At the ML-r2SCAN with HSE06's shift level, glassy Hf29.9Sr3.5Al1.4O65.3 (remark: a learned potential made the glass; this method failed a lab check) shows an estimated Tauc band gap of 5.53 eV. At the ML-DFT (r2SCAN) level, a NaV4S8(10-14) slab (space group #160) shows a surface formation energy of 0.23 J/m2.